Surrogate-model predictions

## SiC (P6₃mc, no. 186), diffusion of the As_{Si}-v_{Si} complex, 4H, net charge 0
surrogate HSE results
migration barrier: 5.09 eV